{"formula": "tetragonal NbZnBiO6", "sg": "#113", "xc": "ML-r2SCAN", "polaron effective mass m*p (electron) [m₀]": 0.59}
{"formula": "CdAlON", "sg": "Pnma", "xc": "ML-r2SCAN", "polaron effective mass m*p (electron) [m₀]": 0.305}
{"formula": "Sr2SiO4", "sg": "Pnma", "xc": "ML-r2SCAN", "polaron effective mass m*p (electron) [m₀]": 0.80}
{"formula": "NaCa4P3", "sg": "R-3m", "xc": "ML-r2SCAN", "polaron effective mass m*p (electron) [m₀]": 0.97}
{"formula": "NaBe4As3", "sg": "R-3m", "xc": "ML-r2SCAN", "polaron effective mass m*p (electron) [m₀]": 0.43}
{"formula": "tetragonal CrCd3O6", "sg": "#102", "xc": "ML-r2SCAN", "polaron effective mass m*p (electron) [m₀]": 7.8}
{"formula": "trigonal Ga2Sr3Si4O14", "sg": "#150", "xc": "ML-r2SCAN", "polaron effective mass m*p (electron) [m₀]": 0.74}
{"formula": "cubic RhSbS", "sg": "#198", "xc": "ML-r2SCAN", "polaron effective mass m*p (electron) [m₀]": 2.09}
{"formula": "rhombohedral Al4CdSb4S", "sg": "#160", "xc": "ML-r²SCAN+rVV10 and r²SCAN", "polaron effective mass m*p (electron) [m₀]": 0.183}
{"formula": "orthorhombic ZrY2O5", "sg": "#63", "xc": "ML-r2SCAN", "polaron effective mass m*p (electron) [m₀]": 0.97}
{"formula": "hexagonal TaNaSe2", "sg": "#194", "xc": "ML-r2SCAN", "polaron effective mass m*p (electron) [m₀]": 0.50}
{"formula": "monoclinic Al2BaSi2S8", "sg": "#14", "xc": "ML-r2SCAN", "polaron effective mass m*p (electron) [m₀]": 2.16}
{"formula": "tetragonal ScOCl", "sg": "#129", "xc": "ML-r2SCAN", "polaron effective mass m*p (electron) [m₀]": 4.1}
{"formula": "rhombohedral NiZn4H6", "sg": "#167", "xc": "ML-r²SCAN+U", "polaron effective mass m*p (electron) [m₀]": 0.79}
{"formula": "trigonal Al3Se3I", "sg": "#165", "xc": "ML-r²SCAN+rVV10 and r²SCAN", "polaron effective mass m*p (electron) [m₀]": 0.63}
{"formula": "RbNdGeS4", "sg": "P21", "xc": "ML-r²SCAN+rVV10 and r²SCAN", "polaron effective mass m*p (electron) [m₀]": 2.63}